Output of a DFT surrogate (not calculations).

Compound & Symmetry & Theory & Direct-transition absorption onset at α = 10 × 10⁴ cm⁻¹ [eV] \\
\hline
MoTeCl2O2F4 & Cm & ML-r²SCAN+rVV10 shifted to the HSE06 gap & 4.22 \\
tetragonal LiMgPS$_4$ & No. 82 & ML-r²SCAN+rVV10 shifted to the HSE06 gap & 4.84 \\